Sample: Nb2B3. Known ML-estimated temperature of fusion: 3200 kelvins.

Sample: Cs$_{0.54}$Na$_{0.46}$F. Known ML-estimated band gap: 9.8 electron volts.

Sample: R-3c Ba3ZnPtO6. Known ML-estimated unit-cell parameter a: 9.43 Angstrom.

Sample: Se$_{0.95}$Te$_{0.05}$. Known ML-estimated band gap: 1.9 electron volts.

Sample: CoClO. Known ML-estimated polycrystalline bulk modulus: 67 GPa.

Sample: Pm-3m Y$_3$GeB. Known ML-estimated unit-cell parameter a: 4.841 Angstrom.

Sample: K$_2$In$_2$SiS$_6$. Known ML-estimated band gap: 3.5 electron volts.

Sample: TmOs$_6$GaGe$_5$. Known ML-estimated stiffness coefficient C11: 322 GPa.

Sample: Sr$_6$Ba$_4$SmAgTe$_{12}$. Known ML-estimated volume per atom: 36.6 Å³.

Sample: CsCdCO$_3$F. Known ML-estimated band gap: 5.1 electron volts.

Sample: Ti$_{0.6}$Ge$_{0.4}$Te$_2$. Known ML-estimated band gap: 0.29 electron volts.

Sample: Sr3Nb2MgS9. Known ML-estimated maximum zone-centre phonon frequency: 450 cm⁻¹.